Estimates, from a fitted model

For each compound: ML-estimated volume per atom [Å³]; ML-estimated melting point [K]
SrV2O4 is 11.7 2153
Ho3Al9Ni2C10 is 12.2 2087
NdH5FeP2S9N is 18.1 830
Mn3Al12Zn4Te24Se is 30 1222
Ru0.85Ir0.15Se2 is 17.6 1606
Cs2Ge(AsSe3)2 is 32 755
BeCu3H6Br2O6 is 11.3 776
ScBiO (No. 62) is 19.4 1475
Mn3Si2H12S7N4 is 14.2 759
DyCo2As2 is 15.7 1682
NaLaO2 (sodium lanthanum oxide) is 16.0 2023
Cs2KMoH6 is 19.6 709
Sr2Ge3Pd is 24 1336
BaNa2H4SO3F is 13.6 775
SmLuO4 is 13.0 2270
Ca3La3Nd5O15 is 15.3 2332